Properties predicted by machine learning for known or invented materials

Formula, Symmetry, Case, Functional, Remark, Result
potassium scandium uranium oxide (K3ScU2O9), "P-3m1, No. 164", point defect U_Sc, ML-hybrid DFT (HSE06), further charges may be stable, trap level Et − Ev (+1/0) 2.75 eV
Ba2CrH7, C2/c, -, ML-DFT (r2SCAN), -, effective mass of holes 25.9 mₑ
Fm-3m ScS(100) on I-42m Zr3GeO8(001), -, -, ML-r²SCAN+rVV10 with HSE06 band edges, this method failed a lab check, φBn 0.97 eV
niobium palladium sulfide (NbPdS2), "P63/mmc, No. 194", -, ML-DFT (r2SCAN), -, electron-phonon resistivity at 300 K 52 μΩ·cm